ML-r2SCAN+rVV10 predicts that ScBa3Te5 (P63/mcm, #193) has a lowest plasmon of 1.6 eV.